Estimated by a model fitted to DFT

At the ML-predicted r²SCAN+rVV10 level, a film of Sr<sub>2</sub>In<sub>2</sub>O<sub>5</sub>(100) [Ima2] on Al<sub>2</sub>O<sub>3</sub>(100) [C2/m] shows a work of separation of 1.11 J m-2.